ML-r²SCAN gives LaRhCuZn in Amm2 an electron-phonon resistivity at 300 K of 35.2 μΩ-cm.